# Predictions of a model fitted to DFT for known or invented materials (not first-principles results)

With ML-r2SCAN with hybrid band edges, we obtain for an a-Ti0.9Si0.1O2/Ga2AsP gate stack (remark: a learned potential made the glass; this method failed a lab check) a conduction-band edge of the insulator above that of the semiconductor of 0.30 eV.